Crystal & Symmetry & Theory & m_h* [m_0] \\
\hline
magnesium zirconium nitride (Mg2Zr5N8) & F222 & ML-r2SCAN & 1.02 \\
inverse spinel cadmium orthostannate & P4122 & ML-r2SCAN & 3.6 \\
(C2H10Cl2)(C4H2F4) & P-1 & ML-r2SCAN+rVV10 & 7.4 \\
C6H5FN2O2 & P21/c & ML-r2SCAN+rVV10 & 7.0 \\
Cr(C3H6O)2(SeCAs)2 & P-1 & ML-r2SCAN+rVV10 & 12.9 \\
calcium lanthanum gallium oxide (CaLaGa3O7) & P21 & ML-r2SCAN & 5.1 \\
Ca2MgAl5Fe10O21 & P-1 & ML-r2SCAN+U & 18.8 \\
palladium tetrafluoride & I41/a & ML-r2SCAN+U & 8.1 \\